Estimated by a model fitted to DFT

Crystal  Space group  System  Functional  Remark  Result
2H-AlN  -  Zr replacing Al adjacent to the Co interstitial  ML-hybrid DFT (HSE06)  -  binding energy (energy cost of separating the pair) for neutral pair from neutral constituents 1.15 eV
4H-SiC  -  Ga replacing Si adjacent to the Cu interstitial  ML-hybrid DFT (HSE06)  -  binding energy (energy cost of separating the pair) for Ga_Si^- + Cu_i^+ -> (Ga_Si-Cu_i)^0 0.8 eV
wurtzite GaN  -  Mn replacing Ga adjacent to Se replacing N  ML-hybrid DFT (HSE06)  -  binding energy (energy cost of separating the pair) for Fermi level at the conduction band minimum 0.87 eV
BN  F-43m  Ca migration by the vacancy mechanism, zinc-blende, on B's site, paired with a vacancy of B, charge -4  ML-DFT (r2SCAN)  -  migration barrier 3.39 eV
cassiterite (SnO2)  -  N replacing O adjacent to the H interstitial  surrogate hybrid DFT (HSE06)  shallow levels aren't counted  (6+/5+) CTL above the VBM 0.29 eV
ZrO2  P42/nmc  Al migration by the interstitial mechanism, tetragonal, charge +3  ML-estimated DFT (r2SCAN)  -  migration barrier 2.17 eV
α-SnO  P4/nmm  Be replacing Sn adjacent to the Mn interstitial  surrogate hybrid DFT (HSE06)  -  binding energy (energy cost of separating the pair) for Fermi level in the middle of the gap 1.86 eV
hexagonal La2O3  P-3m1  S replacing O adjacent to the Be interstitial  ML-estimated hybrid DFT (HSE06)  -  binding energy (energy cost of separating the pair) for Fermi level at the conduction band minimum 0.39 eV
zircon-type HfSiO4  -  Fe diffusing interstitially, charge state +1  ML-predicted DFT (r2SCAN)  -  migration barrier 0.44 eV
β-Si3N4  P63/m  C replacing Si adjacent to the Li interstitial  estimated hybrid DFT (HSE06)  -  binding energy (energy cost of separating the pair) for Fermi level at the valence band maximum 0.24 eV
zinc-blende ZnS  F-43m  Be replacing Zn adjacent to the F interstitial  ML-estimated hybrid DFT (HSE06)  -  binding energy (energy cost of separating the pair) for Be_Zn^0 + F_i^- -> (Be_Zn-F_i)^- 0.14 eV
Ge-I  -  Al on a lattice site adjacent to Zn on a lattice site  ML-estimated hybrid DFT (HSE06)  -  binding energy (energy cost of separating the pair) for neutral pair from neutral constituents -0.13 eV
magnesium oxide MgO  Fm-3m  La replacing Mg adjacent to Se replacing O  ML-estimated hybrid DFT (HSE06)  -  binding energy (energy cost of separating the pair) for neutral pair from neutral constituents 0.06 eV
antiferrodistortive SrTiO3  -  Fe replacing Ti adjacent to K replacing Ti  surrogate hybrid DFT (HSE06)  -  binding energy (energy cost of separating the pair) for Fermi level at the conduction band minimum -0.34 eV
2H-MoS2  -  Cu replacing Mo adjacent to the F interstitial  ML-hybrid DFT (HSE06)  -  binding energy (energy cost of separating the pair) for Fermi level at the conduction band minimum -0.59 eV
Al2O3  R-3c  Br migration by the interstitial mechanism, corundum, charge +3  ML-predicted DFT (r2SCAN)  -  migration barrier 2.81 eV
2H-WS2  -  Cl replacing S adjacent to P replacing S  ML-estimated hybrid DFT (HSE06)  -  binding energy (energy cost of separating the pair) for Cl_S^+ + P_S^- -> (Cl_S-P_S)^0 0.56 eV
hafnium zirconium oxide HfZrO4  Pc  N replacing O adjacent to Ti replacing Zr, ordered mixed crystal  surrogate hybrid DFT (HSE06)  -  binding energy (energy cost of separating the pair) for neutral pair from neutral constituents 0.3 eV
low quartz (SiO2)  -  C interstitial adjacent to the C interstitial  ML-estimated hybrid DFT (HSE06)  -  binding energy (energy cost of separating the pair) for Fermi level in the middle of the gap 3.67 eV
GaP  F-43m  Ge migration by the interstitial mechanism, zinc-blende, charge 0  ML-DFT (r2SCAN)  -  migration barrier 0.74 eV
fluorite CaF2  -  Lu replacing Ca adjacent to Y replacing Ca  ML-hybrid DFT (HSE06)  shallow levels aren't counted  (0/-) CTL above the VBM 9.34 eV
diamond cubic Si  Fd-3m  interstitial Cl next to interstitial Li  ML-hybrid DFT (HSE06)  -  binding energy (energy cost of separating the pair) for Cl_i^0 + Li_i^+ -> (Cl_i-Li_i)^+ 0.36 eV
monoclinic HfO2  -  P replacing O adjacent to Zr replacing Hf  ML-hybrid DFT (HSE06)  -  binding energy (energy cost of separating the pair) for neutral pair from neutral constituents 0.06 eV
CuAu-type InGaAs2  -  Mn replacing Ga adjacent to Zn replacing In, ordered mixed crystal  ML-estimated hybrid DFT (HSE06)  shallow levels aren't counted  (0/-) CTL above the VBM 0.09 eV
zinc-blende GaAs  -  F replacing As adjacent to N replacing As  estimated hybrid DFT (HSE06)  -  binding energy (energy cost of separating the pair) for neutral pair from neutral constituents 0.5 eV
wurtzite ZnO  P63mc  Mn on Zn's site next to S on O's site  ML-predicted hybrid DFT (HSE06)  shallow levels aren't counted  (2+/+) CTL above the VBM 0.29 eV
zinc-blende ZnTe  -  Nb–vacancy pair moving on the Zn sublattice, charge state +1  surrogate DFT (r2SCAN)  -  migration barrier 1.59 eV
beta-Ga2O3  -  Te replacing O adjacent to the H interstitial  estimated hybrid DFT (HSE06)  -  binding energy (energy cost of separating the pair) for neutral pair from neutral constituents 0.13 eV
zinc-blende GaSb  -  Ag–vacancy pair moving on the Ga sublattice, charge state +1  ML-predicted DFT (r2SCAN)  -  migration barrier 1.47 eV
Sc2O3  Ia-3  As migration by the interstitial mechanism, bixbyite, charge +3  estimated DFT (r2SCAN)  -  migration barrier 1.98 eV
C-type Y2O3  -  Zr replacing Y adjacent to the Be interstitial  ML-hybrid DFT (HSE06)  -  binding energy (energy cost of separating the pair) for Zr_Y^0 + Be_i^0 -> (Zr_Y-Be_i)^0 0.38 eV
anatase (TiO2)  -  Al replacing Ti adjacent to the F interstitial  ML-estimated hybrid DFT (HSE06)  -  binding energy (energy cost of separating the pair) for Al_Ti^- + F_i^+ -> (Al_Ti-F_i)^0 0.7 eV